Machine-learning estimates, not calculations

formula  functional  remark  ideal work of separation (W_sep) [J/m2]
α-Ti3SiC2 (0001) deposited on cubic LaRh2 (110)  ML-r2SCAN+rVV10  -  4.78
Pbam Ru5Si3(110) on P4mm BaTiO3(110)  ML-r2SCAN+rVV10  this method failed a lab check: work of separation  1.59
trigonal HfTe2 (0001) deposited on chalcopyrite CaGeN2 (110)  ML-r2SCAN+rVV10  this method failed a lab check: work of separation  0.42
fcc Ac (111) deposited on 4H SiC (0001)A  ML-r2SCAN+rVV10  this method failed a lab check: work of separation  3.31